# Properties predicted by machine learning for possibly hypothetical materials (not calculations)

A (001)-oriented surface of Ni3Co4 (C2/m) was studied in ML-r2SCAN, where its surface formation energy equals 2.5 J m-2.

A (100)-oriented surface of SIr2 (Fd-3m) was studied in ML-r2SCAN, where its surface formation energy equals 1.0 J m-2.

Within ML-r2SCAN+rVV10, the (011) surface of Y12Si5Se28 (P1) is found to have a surface formation energy of 0.6 J m-2.

Within ML-r2SCAN, a (11-23)-oriented surface of carbon dioxide (R-3c) is found to have a surface formation energy of 0.1 J m-2.